Machine-learning estimates, not calculations

crystal; theory; remark; interface separation energy [J/m²]
film of Nb₂GaC(10-10) (P6₃/mmc) on Pd₂B(110) (Pnnm); surrogate r2SCAN+rVV10; -; 2.8
film of CoCr₂O₄(100) (Fd-3m) on NdOBr(001) (P4/nmm); surrogate r2SCAN+rVV10; -; 0.93
film of HfTe₂(0001) (P-3m1) on HfW₂(111) (Fd-3m); surrogate r2SCAN+rVV10; -; 1.95
film of CoSn(10-10) (P6/mmm) on SnSb₂Te₄(0001) (R-3m); surrogate r2SCAN+rVV10; this method failed a lab check: work of separation; 1
R-3m PdCoO2(0001) on Fm-3m Pt(100); surrogate r2SCAN+rVV10; -; 4.63
film of LaCu₂(10-11) (P6/mmm) on TbTe(100) (Fm-3m); surrogate r2SCAN+rVV10; -; 1.29
film of Nb₂GaC(10-10) (P6₃/mmc) on WC(10-10) (P-6m2); surrogate r2SCAN+rVV10; -; 2.86
film of BAs(110) (F-43m) on BiVO₄(11-1) (C2/c); surrogate r2SCAN+rVV10; -; 1.28
film of Mg(0001) (P6₃/mmc) on 4H SiC(0001)B; surrogate r2SCAN+rVV10; this method failed a lab check: work of separation; 2.97
film of Tc(10-10) (P6₃/mmc) on VB(001) (Cmcm); surrogate r2SCAN+rVV10; -; 5.75
P63/mmc PtSn(10-11) on Fm-3m Pt(100); surrogate r2SCAN+rVV10; -; 3.5
film of AuSn₄(001) (Ccce) on ZrPtGe(001) (Pnma); surrogate r2SCAN+rVV10; -; 2.12
film of TiW(110) (Fd-3m) [bcc (110)] on Nb₃B₄(001) (Immm); surrogate r2SCAN+rVV10; -; 4.4
film of YGe₃(010) (Cmcm) on Sb₂S₃(100) (Pnma); surrogate r2SCAN+rVV10; this method failed a lab check: work of separation; 1.95
film of Na(111) (Im-3m) on Tm₂O₂S(0001) (P-3m1); surrogate r2SCAN+rVV10; this method failed a lab check: work of separation; 1.06
film of Cu₆Sn₅(100) (C2/c) on Mo₃Te₄(11-20) (R-3); surrogate r2SCAN+rVV10; -; 0.96